Surrogate-model predictions

At the surrogate r2SCAN+rVV10 level, tetragonal Cr5B3 (001) grown on bcc K (111) shows a W_sep of 1.49 J m-2.
At the surrogate r2SCAN+rVV10 level, Cmcm Zr3AlN(001) on Pm-3m Ti3AlN(110) shows a W_sep of 3.71 J m-2.
According to surrogate r2SCAN+rVV10, Fm-3m TbAs(100) on Pmmn Cu3Al(001) has a W_sep of 1.72 J m-2.
According to surrogate r2SCAN+rVV10, CaCu5-type ThIr5 (0001) grown on fluorite-type PrH2 (111) has a W_sep of 3.72 J m-2.
According to surrogate r2SCAN+rVV10, tetragonal Ta3B2 (100) grown on bcc Mo (100) has a W_sep of 6.47 J m-2.
According to surrogate r2SCAN+rVV10, tetragonal Ta2B (001) grown on hexagonal WSe2 (0001) (remark: this method failed a lab check: work of separation) has a W_sep of 1.21 J m-2.
At the surrogate r2SCAN+rVV10 level, hexagonal Zn (0001) grown on perovskite KMgH3 (110) (remark: this method failed a lab check: work of separation) shows a W_sep of 0.67 J m-2.
At the surrogate r2SCAN+rVV10 level, P63/mmc Be(0001) on Fm-3m Ca(100) shows a W_sep of 2.01 J m-2.